Properties predicted by machine learning (not simulated directly)

Pd1 Se2 Y3 (C2/m) by ML-r2SCAN+rVV10 => imaginary part of the dielectric constant due to interband transitions at 0.75 eV 32.9
O1 Sc1 Sr1 Zr2 (P4/mmm) by ML-DFT-r2SCAN => imaginary part of the dielectric constant due to interband transitions at 0.75 eV 32.0
Ca4RhPdZn2 (P2/c) by ML-r2SCAN+rVV10 => imaginary part of the dielectric constant due to interband transitions at 0.75 eV 38.1
Al1 Co4 Sn3 Sr2 (P-4m2) by ML-DFT-r2SCAN => imaginary part of the dielectric constant due to interband transitions at 0.75 eV 38.5
Ag4 Ga3 Sc3 Zn2 (P321) by ML-DFT-r2SCAN => imaginary part of the dielectric constant due to interband transitions at 0.75 eV 40.9
Ir1 Mg4 Pt2 (P-6) by ML-DFT-r2SCAN => imaginary part of the dielectric constant due to interband transitions at 0.75 eV 53
Ag4 Ge1 Pd2 (P4_2/mnm) by ML-DFT-r2SCAN => imaginary part of the dielectric constant due to interband transitions at 0.75 eV 50.5
Ba1 Ga1 O1 (I4mm) by ML-r2SCAN+rVV10 => imaginary part of the dielectric constant due to interband transitions at 0.75 eV 7.1
Bi2 Ca1 Cu2 Y1 (P-3m1) by ML-r2SCAN+rVV10 => imaginary part of the dielectric constant due to interband transitions at 0.75 eV 5.4
Ag2Sc3Pt7 (P2/m) by ML-DFT-r2SCAN => imaginary part of the dielectric constant due to interband transitions at 0.75 eV 45.7
Ba4 In5 Sn3 V3 (Immm) by ML-DFT-r2SCAN => imaginary part of the dielectric constant due to interband transitions at 0.75 eV 21.2
Cu4 Mo1 Pd5 (P4/mmm) by ML-DFT-r2SCAN => imaginary part of the dielectric constant due to interband transitions at 0.75 eV 61
Gd3ScCo8B7Ru (R3m) by ML-DFT-r2SCAN => imaginary part of the dielectric constant due to interband transitions at 0.75 eV 34.3
Ag4 Bi3 In1 (C2/m) by ML-DFT-r2SCAN => imaginary part of the dielectric constant due to interband transitions at 0.75 eV 68
Ca1 Rh1 Te1 Zn2 (Imm2) by ML-DFT-r2SCAN => imaginary part of the dielectric constant due to interband transitions at 0.75 eV 17.6
Ba2Ni4InGe3 (P-4m2) by ML-DFT-r2SCAN => imaginary part of the dielectric constant due to interband transitions at 0.75 eV 39.7